A fitted model's guesses for possibly hypothetical materials (not calculations).

| formula | symmetry | system | theory | remark | result |
|---|---|---|---|---|---|
| triclinic Si3S5 | P-1, no. 2 | - | ML-r2SCAN+rVV10 | - | formation energy per atom -0.63 eV/atom |
| Zn4P6N12S | I-43m | F on S's site | ML-r2SCAN with HSE06 band edges | further charges may be stable | E(0/+1) - E_VBM 3.60 eV |
| film of antiferroelectric PbZrO3(001) on cubic GaP(100) | - | - | ML-r2SCAN+rVV10 with HSE06 band edges | - | VBM of PbZrO3 relative to GaP -1.42 eV |
| YTa5TiN5 | Cc | (201) surface | ML-r²SCAN | - | E_surf 2.35 J/m^2 |
| orthorhombic PtGa3Ru4 | Pmmm, no. 47 | - | ML-r²SCAN | - | shear modulus μ 100 GPa |
| body-centered cubic W(100)/tetragonal BaZrN2(001) interface | - | - | ML-r2SCAN+rVV10 with HSE06 band edges | this method failed a lab check | n-SBH -0.09 eV |
| tetragonal Sr3Na8BaI16(112) surface | I41/a, no. 88 | - | ML-r2SCAN+rVV10 | - | E_surf 0.27 J/m^2 |
| hexagonal Al3TiC3 | P63/mmc, no. 194 | - | ML-r²SCAN | - | bulk modulus B0 197 GPa |